The following values are all machine-learning estimates of the named functional's results, rather than calculations or measurements. Some random noise has been added.

As for a single ruthenium interstitial at an interface site in the TiIr/Si(001) stack (remark: an idealized interface), the bulk-to-interface segregation energy with ML-DFT-r2SCAN comes out at -2.3 eV.
Here the interfacial segregation energy (energy at the preferred interface site, taking the semiconductor interior as zero) for VSi2 on Si(110) with the Bi_Si substitutional defect at the interface (remark: an idealized interface) is given by ML-DFT-r2SCAN as -1.1 eV.
The interface segregation energy (referenced to the dopant inside the semiconductor, negative if the best interface site attracts it) obtained with ML-DFT-r2SCAN for one carbon atom in place of a host Ge atom at the Ge(111) face beneath a layer of Gd5Si3 (remark: an idealized interface) is about -1.5 eV.
The predicted bulk-to-interface transfer energy (dopant energy at the best interface site minus that in the semiconductor) for the tin-on-Si substitution placed at the HfSi (FeB type)-on-SiGe(110) interface (remark: an idealized interface), using ML-DFT-r2SCAN, is -0.3 eV.
Checked the ML-DFT-r2SCAN best-site segregation energy for interstitial gold at the Ge(001) face beneath a layer of V3Si (A15) (remark: an idealized interface) and got about -2.7 eV.
The table lists the ML-DFT-r2SCAN best-site segregation energy (interface minus semiconductor interior) for PdSi (MnP type) on Ge(111) with interstitial carbon at the interface (remark: an idealized interface) as -1.89 eV.
For zinc at an interstitial site located at the Si(111)/Os boundary (remark: an idealized interface), the best-site segregation energy (interface minus semiconductor interior) expected from ML-DFT-r2SCAN is about -1.2 eV.
What does ML-DFT-r2SCAN give for the dopant segregation energy (positive if the dopant prefers the semiconductor interior to every interface site) of tellurium on a host lattice site at the SiGe(110) face beneath a layer of Ca (remark: an idealized interface)? -2.7 eV.
The predicted energy of segregation (dopant at the optimal interface site minus dopant in the semiconductor) for magnesium substituting for Ge at an interface site in the Re/Ge(001) stack (remark: an idealized interface), using ML-DFT-r2SCAN, is about -2.01 eV.
Method: ML-DFT-r2SCAN; property: segregation energy (negative when the best interface site is more stable than a site inside the semiconductor); structure: a single antimony atom replacing Ge located at the Ge(001)/NiGe boundary (remark: an idealized interface); value: -1.2 eV.
The ML-DFT-r2SCAN functional places the segregation energy per atom (most stable interface position minus a position inside the semiconductor) for an extra ruthenium atom between lattice sites at the interface that Si(110) forms with RhO2 (remark: an idealized interface) at -2.3 eV.
The interface segregation energy (referenced to the dopant inside the semiconductor, negative if the best interface site attracts it) obtained with ML-DFT-r2SCAN for substitutional tellurium at the interface between ScAs and Ge(001) (remark: an idealized interface) is -2.1 eV.
The entry for substitutional bismuth on the Ge site located at the Ge(110)/Na (bcc) boundary (remark: an idealized interface) records the ML-DFT-r2SCAN solute segregation energy (energy with the dopant at its preferred interface site less that with it in the semiconductor) as -1.5 eV.
In the case of a single titanium interstitial at the junction of Yb and Si(001) (remark: an idealized interface), the interface segregation energy (lowest-energy interface site minus semiconductor bulk site) from ML-DFT-r2SCAN is about -0.4 eV.
ML-DFT-r2SCAN | the P_Si substitutional defect at the junction of Rh (fcc) and SiGe(001) (remark: an idealized interface) | segregation energy per atom (most stable interface position minus a position inside the semiconductor) | about -1.2 eV
For the Zr5Ge3/Si(111) interface with an interstitial carbon atom (remark: an idealized interface), the dopant segregation energy at the ML-DFT-r2SCAN level of theory is -2.7 eV.
